Machine-learning estimates for possibly hypothetical materials.

## Bi2Se4Cl7 [P-1, no. 2]
ML-r2SCAN+rVV10 results
electron effective mass: 5 m_e

## Mg2B2O5 [P-1]
ML-r²SCAN results
electron effective mass: 0.5 m_e

## ordered In0.8Ga0.2N [P2_1, no. 4]
ML-r2SCAN, without spin-orbit coupling, over all directions results
electron effective mass: 0.08 m_e

## C8H22I6B2Pb [P2_1/c, no. 14]
ML-r2SCAN+rVV10 results
electron effective mass: 0.6 m_e

## CsKTlAs [Imm2]
ML-r2SCAN+rVV10 results
electron effective mass: 0.6 m_e

## Cd5Hg3P4Br4 [P2/m, no. 10]
ML-r2SCAN+rVV10 results
electron effective mass: 0.21 m_e

## C3H9Cl3GaOP [Cc, no. 9]
ML-r2SCAN+rVV10 results
electron effective mass: 1.1 m_e

## TaNb2O7F [Cmmm]
ML-r²SCAN results
electron effective mass: 0.6 m_e

## C9H14ClNO6 [C2/c, no. 15]
ML-HSE06 with spin-orbit coupling where it matters, over all directions results
electron effective mass: 6 m_e

## W2CrKO8 [P-3m1, no. 164]
ML-r2SCAN+U results
electron effective mass: 2.6 m_e

## Y6CaSi2S14 [P3, no. 143]
ML-r²SCAN results
electron effective mass: 1.0 m_e

## Sr2MgH6 [P-3m1]
ML-r²SCAN results
electron effective mass: 0.5 m_e

## TlLi2CsCl6 [Cm, no. 8]
ML-r2SCAN+rVV10 results
electron effective mass: 1.0 m_e

## CaMg14CuO16 [Pmmm]
ML-r2SCAN+U results
electron effective mass: 5 m_e

## C17H18FeO [Pmna, no. 53]
ML-r2SCAN+rVV10 results
electron effective mass: 7 m_e

## CaGeCl4 [C2/m, no. 12]
ML-r2SCAN+rVV10 results
electron effective mass: 0.7 m_e

## NaGaSi2O6 [C2/c]
ML-r2SCAN+rVV10 results
electron effective mass: 0.4 m_e

## InLi5O4 [P2/m, no. 10]
ML-r²SCAN results
electron effective mass: 0.5 m_e

## Cu2In2K2Se9 [P-42_1m, no. 113]
ML-r2SCAN+rVV10 results
electron effective mass: 0.6 m_e

## Ag2GeTe3 [Cmc2_1, no. 36]
ML-r²SCAN results
electron effective mass: 0.10 m_e

## NaTlCaBr4 [Imma]
ML-r2SCAN+rVV10 results
electron effective mass: 0.8 m_e

## K2GeN4O8Br2 [P2_1/c, no. 14]
ML-r²SCAN results
electron effective mass: 7 m_e

## K4FeTaO6 [C2]
ML-r2SCAN+U results
electron effective mass: 23 m_e

## Mg2SrAs2 [I4/mmm, no. 139]
ML-r²SCAN results
electron effective mass: 0.4 m_e